# Predictions of a model fitted to DFT for known or invented materials

ZnSnCO in P3m1 by ML-G0W0 with spin-orbit coupling -> predicted band gap 1.30 eV
AcIn3Mo2O12 (actinium indium molybdenum oxide) in P-1, #2 by ML-HSE -> predicted band gap 4.02 eV
Ca2MgMoO6 (calcium magnesium molybdenum oxide) in P-3m1, #164 by ML-HSE -> predicted band gap 3.25 eV
HfW2O8 (hafnium tungsten oxide) in C2/m, #12 by ML-G0W0 with spin-orbit coupling -> predicted band gap 5.63 eV
CdGa2SiAs4 in Cc, #9 by ML-HSE -> predicted band gap 1.34 eV
Si2Se in Cmcm by ML-HSE06 with spin-orbit coupling -> predicted band gap 0.47 eV
Fe17Ni3Te12 (iron nickel telluride) in P-42m, #111 by ML-HSE -> predicted band gap 0.00 eV
PbAu2O4 (lead gold oxide) in Fddd, #70 by ML-HSEsol -> predicted band gap 1.90 eV
Ni4SbSn in P63/mmc by ML-HSE -> predicted band gap 0.00 eV
Sr3CaCr3B2O16 in Ima2, #46 by ML-HSE -> predicted band gap 3.36 eV
LaHf3Al3Si3Ru2Pb in P4/nmm, #129 by ML-HSE -> predicted band gap 0.00 eV
SrCa3Hf2CuS9 in P-1, #2 by ML-GW (G₀W₀@r²SCAN) -> predicted band gap 1.12 eV
C22H24Cd2N10O12Se2 in P-1 by ML-HSE -> predicted band gap 3.66 eV
In2Ga2Te3S3 in P-3m1 by ML-HSE -> predicted band gap 1.45 eV
La5CuMo2W2O20 in R-3c, #167 by ML-HSE -> predicted band gap 1.98 eV
Li2HgSnTe4 (lithium mercury tin telluride) in I-42m, #121 by ML-GW (G₀W₀@r²SCAN) -> predicted band gap 1.49 eV